At the ML-HSE06 + spin-orbit coupling level, the Ga0.0625In0.9375As/GaSb0.6875As0.3125 interface on In0.5Al0.5As(110) shows a predicted first layer's gap of 0.353 eV. At the ML-r2SCAN+U level, La2YTiO6 (Pmc21) shows a density of 5.96 g/cm³. According to ML-r²SCAN, Rh2NiLu (P4/mmm, no. 123) has a mean sound speed of 2.79 km/s. According to ML-r²SCAN, Au2Pd9Cu6Fe4Ga8 (P-1, no. 2) has a mean interband ε2 from 800 to 2500 nm of 43.2. According to ML-r²SCAN, Ir6FeMn5 (Cmmm, no. 65) has a lowest plasmon of 18.8 eV. According to ML-r²SCAN, Sr3GeAu2O8 (R-3, no. 148) has a refractive index of 2.11. At the ML-r²SCAN level, RuLa2CaO6 (P21/c, no. 14) shows a vibrational free energy (298 K) of 24 meV/atom. At the ML-r2SCAN+rVV10 level, ZnSHI (P63mc, no. 186) shows a hole mass (in the ab plane) of 0.82 m_e.